Estimates, from a fitted model

# ML-estimated work function [eV]; ML-estimated θ_D [kelvins]; ML-estimated compression modulus [GPa]
cobalt germanide CoGe4 is 4.7, 363, 110
cubic lanthanum oxide LaO6 (No. 221) is 5.1, 273, 36
cadmium oxide Cd2O is 4.4, 205, 71
PbBi1.5Sb0.5Te4 is 5.1, 158, 39
praseodymium iron oxide PrFeO2 is 3.2, 362, 110
GeAs2S4 is 5.4, 198, 14
praseodymium boride PrB2 is 2.5, 539, 140
CuI(PS3)2 is 5.5, 197, 19
Gd3ReS7 is 4.7, 278, 75
TiC0.18N0.72 is 3.3, 894, 280
K2BeO2 is 2.7, 377, 49
Tb0.03Dy0.97 is 3.2, 181, 41
Na0.4Li0.6 is 2.7, 229, 9
CH6NGeBr3 is 4.8, 175, 11
lead magnesium selenide Pb0.06Mg0.94Se is 4.7, 330, 60
gadolinium thallium oxide GdTlO2 is 3.8, 239, 80
Si50C23 is 4.7, 896, 160
InAsS3 is 5.3, 222, 31
europium praseodymium boride Eu0.2Pr0.8B5.87 is 2.8, 641, 160
GeCdS2 is 5.1, 237, 42
rhombohedral silver bismuth yttrium telluride AgBi0.6Y0.4Te2 (No. 166) is 5.1, 165, 44
barium arsenide BaAs6 is 4.1, 190, 26
zirconium tantalum carbide Zr0.8Ta0.2C is 3.8, 670, 240
lanthanum strontium boride La0.42Sr0.58B6 is 2.6, 848, 170